These calculated values have been blurred a little, so none is exact

Crystal  Space group  System  Method  Remark  Result
monoclinic HfO2  P2_1/c, monoclinic  complex formed by a substitutional lutetium impurity at the hafnium site and a substitutional strontium impurity at the hafnium site  approximate HSE06  the host may rearrange around Lu_Hf–Sr_Hf(+2); the host may rearrange around Sr_Hf(+2)  pairing energy ((Lu_Hf–Sr_Hf)^•• from Lu_Hf^× + Sr_Hf^••, > 0 is attractive) 0.31 eV
4H-SiC  P63mc  B on C's site next to interstitial F  approximate HSE06  -  pairing energy ((B_C–F_i)^× from B_C′ + F_i^•, > 0 is attractive) 2.01 eV